Rough figures, taken from calculations and perturbed at random

With approximate HSE06, we obtain for interstitial H immediately neighbouring a vacancy left by a missing Mo atom in molybdenite (MoS2) in P63/mmc (remark: v_Mo–H_i(-3) may not be converged) a thermodynamic -2/-3 level above the valence band of 1.51 eV.

Calculations on the Ca_Zr-Y_Zr pair in monoclinic ZrO2 in P21/c with approximate HSE06 yield a binding energy (positive if they attract) (Ca_Zr(-2) + Y_Zr(-1) → Ca_Zr–Y_Zr(-3)) of 0.09 eV.